ML-HSE06 predicts that a Li-for-Cd substitution in AgCd₂InS₄ (space group Cm) (remark: further charges may be stable) has a (-/0) defect level above the top of the valence band of 0.11 eV. ML-r2SCAN+rVV10 predicts that amorphous In71Sn20W9 oxide (remark: a learned potential made the glass) has a formation energy per atom (E_form) of -1.83 eV atom⁻¹. ML-r²SCAN gives the (001) face of Cs₂Hf₂O₅ (space group C2/m) an IP of 4.46 eV. ML-r²SCAN gives RhTi on amorphous HfO2 (remark: a learned potential made the glass; this method failed a lab check) an effective work function (EWF) of 3.82 eV. ML-r2SCAN+rVV10 predicts that Rb2MnTe2 (space group Ibam) (at 300 K) has an isotopically pure κ_ph of 0.90 W/mK. ML-r²SCAN predicts that the (010) face of S₃TeTl₂ (space group Pnma) has an IP of 4.90 eV. ML-r²SCAN gives the (101) face of AlLaMn₃N₄ (space group P-4) an IP of 2.94 eV. ML-r2SCAN+rVV10 with HSE06 band edges predicts that monolayer WSi2N4 on Ni(111) (remark: this method failed a lab check) has an n-SBH of 0.78 eV. ML-PBEsol predicts that Ho21ScTa2Si7Pt9 (space group P1) has an enthalpy of formation of -0.88 eV atom⁻¹. an ML model of a learned potential gives amorphous Si₀.₆₉La₀.₂₅Sr₀.₀₆O₁.₀₆₄N₀.₅₀₁ a mass per unit volume of 3.88 g cm⁻³. ML-r²SCAN gives B₃Ir₃Sc (space group P6₃/m) a shear modulus G of 91 GPa. ML-r2SCAN with HSE06's shift predicts that amorphous Ge₁₅Te₃₇Se₄₈ (remark: a learned potential made the glass; this method failed a lab check) has an estimated Tauc band gap of 1.00 eV. ML-r2SCAN+rVV10 on a learned potential's paths predicts that diffusion of interstitial Zn in CdSe₂Zn (space group R3m) (ion charge: 2, path: the easiest) has an activation energy for migration of 0.70 eV. ML-HSE06 gives an In-for-Cd substitution in Cd₈SeTe₇ (space group F-43m) (remark: further charges may be stable) a (0/+) defect level above the top of the valence band of 1.42 eV. ML-r2SCAN+rVV10 gives AlBiO₆W (space group P-31c) a shear modulus G of 76 GPa. ML-r²SCAN predicts that a neutral La-site vacancy in Cu₂LaTi₂ (space group P4/mmm) (at the La-rich extreme) has an E_form of 2.75 eV. ML-r2SCAN+rVV10 predicts that Ba3CaGeN4 (space group P213) has a bulk modulus B of 69 GPa. ML-r2SCAN+rVV10 gives Fm-3m Co2FeAl(111) on I41/a HfGeO4(001) (remark: this method failed a lab check) a W_sep of 1.77 J m⁻². ML-r2SCAN+U+rVV10 gives the (010) face of MnO₄SrV (space group Pnma) an IP of 3.98 eV. an ML model of the study of adsorption in HSE06+D4 (starting from r2SCAN's structures) gives the (510) surface of Li3Bi2VO6 (space group C2/m) a CO adsorption energy (HSE06+D4) of -0.53 eV. ML-r2SCAN+rVV10 gives the ML palladium diselenide/gallium(010) interface an ideal work of separation (unrelaxed) of 2.38 J m⁻². ML-r2SCAN+rVV10 gives molybdite-type molybdenum trioxide (100) with a titanium nitride (001) overlayer (remark: this method failed a lab check) a W_sep of 1.51 J m⁻². ML-r2SCAN+U gives CaMoO₈P₂ (space group C2/m) a bulk modulus B of 76 GPa. ML-r²SCAN predicts that La4GaSbN (space group Cmcm) has a ρ(300 K) of 161 μΩ·cm.